## tetragonal Ba2CaWO6 (001) covered by face-centered cubic Al (100)
ML-r2SCAN+rVV10 with HSE06 band edges results
remark: this method failed a lab check
n-type barrier height: 0.38 eV

## monoclinic Cd5Cl8 in No. 10
ML-r2SCAN+rVV10 results
modulus of rigidity: 11.1 GPa

## monoclinic Y8Se3OF16 in No. 11
ML-r2SCAN meta-GGA results
total (electronic + ionic) dielectric constant: 13.8

## tetragonal Eu4Mg40Sb26As2Au in No. 122
ML-HSE06 hybrid DFT results
estimated energy band gap: 0.74 eV